Learned estimates of DFT results for materials that may not exist (not calculations):

With ML-r²SCAN shifted to the HSE06 gap, we obtain for Hg2Pt3O8 (mercury platinum oxide) (R-3m) an Abbe no. of 12.4.
Calculations on the Cu3TaTe4(110)/Cd2PtO4(010) (Imma) [spinel (110)] interface with ML-r²SCAN+rVV10 with HSE06 band edges yield a ΔEc (film relative to the substrate) of 0.44 eV.